These calculated values have been blurred a little, so none is exact.

Result for a Σ19(331) grain boundary in Rh, second form, with H in hole 2 and O for its tight atom, in a 3-fold cell, approximate r2SCAN (VASP, on a learned potential's structure, cutoff ev: 450, mesh ang: 32, semicore: True) level, segregation energy per defect: -0.45 eV.
In this work, the segregation energy per defect for a Σ13(320) GB in iridium with a substitutional chlorine solute at the expanded site at the approximate r2SCAN (Ansatz, on a learned potential's structure, mesh ang: 24, spin orbit: True) level is about -3.70 eV.
Method: approximate LDA (VASP, mesh ang: 32); property: segregation energy per defect; structure: a Σ = 9 (114) CSL boundary in cobalt (second configuration) doped interstitially with C at both site 1 and site 3; value: -0.11 eV.
[approximate r2SCAN (VASP, on a learned potential's structure, cutoff ev: 450, mesh ang: 32, semicore: True)] The segregation energy per defect for a Σ7(123) grain boundary in Rh with F in hole 1 is -1.82 eV.
For the segregation energy per defect of Mo Σ3(112) with O_i at GB site 3, approximate r²SCAN yields -1.4 eV.
Next is a Mo Σ3(112) grain boundary with a vacancy at the loose site (2-fold supercell), where approximate r²SCAN puts the segregation energy per defect at about -0.52 eV.
In this work, the segregation energy per defect for a Σ11(113) iridium grain boundary with hydrogen segregated to interstices 1 and 2 at the approximate LDA (Quantum ESPRESSO, on a learned potential's structure) level is about -0.18 eV.
Approximate r2SCAN+rVV10 (Ansatz, on a learned potential's structure, grain ang: 10, mesh ang: 24) segregation energy per defect for a Σ13(134) grain boundary in Ir with C in hole 3 and F for its roomy atom and N for its tight atom: about -1.54 eV.
Question: For a Σ5(310) tungsten grain boundary with carbon occupying interstitial position 1, what is the segregation energy per defect in approximate r2SCAN (Ansatz, relaxing)? Answer: -2.94 eV.
For a (20-23) grain boundary in Ru with S in hole 1 and O in hole 2 and O for its tight atom, the segregation energy per defect at the approximate r2SCAN (Ansatz, on a learned potential's structure, mesh ang: 32) level of theory is about -1.76 eV.
Property: segregation energy per defect; system: a Σ13(134) grain boundary in Mo with vacancies at both the loose site and the tight site; approximate r²SCAN value: about -2.57 eV.
When the Σ9(221) Cu GB co-doped with C at interstitial position 1 and with O and S replacing Cu at the loose and tight sites, respectively is treated with approximate HSE06 (VASP, on a learned potential's structure, coarse mesh), the segregation energy per defect is -0.4 eV.
Applied to the Σ11(113) boundary of cobalt with B solute in interstice 1, approximate r²SCAN gives the segregation energy per defect as -1.9 eV.
With exchange and correlation described by approximate r2SCAN (VASP, on a learned potential's structure, coarse mesh), the segregation energy per defect for a Ru (10$\bar{1}$5) grain boundary with interstitial S at site 3 and substitutional O at the loose site is about -1.2 eV.
Note on the Σ = 11 (113) boundary in iridium with phosphorus segregated to the large-volume substitutional site: segregation energy per defect with approximate r2SCAN (VASP, on a learned potential's structure, coarse mesh) is -2.06 eV.
Modelling the Σ3(112) GB of Mo with S_i at site 1 and O_i at site 2 (3× cell) with approximate r2SCAN (Ansatz, on a learned potential's structure, mesh ang: 32), one finds that the segregation energy per defect is -0.4 eV.
If you need the segregation energy per defect for a (10$\bar{1}$3) GB in Ru modeled in a cell enlarged by a factor of 2 with S substituting for Ru at both the large- and small-Voronoi-volume sites, approximate r2SCAN (Ansatz, relaxing) gives -0.76 eV.
At the approximate r²SCAN level, the segregation energy per defect for the Σ13(134) boundary of Rh with Si occupying interstitial position 1 is about -1.37 eV.
